Estimated by a model fitted to DFT

{"formula": "Re(0001) on LaInO3(001) (orthorhombic perovskite structure)", "xc": "ML-estimated r2SCAN+rVV10", "remark": "this method failed a lab check: a work of adhesion's change between two substrates", "work of separation [J/m²]": 2.13}